A fitted model's guesses for possibly hypothetical materials (not calculations)

With ML-r2SCAN+rVV10, we obtain for a Sn (101) contact to 1L MoSi2N4 a Wad (unrelaxed) of 0.29 J m-2.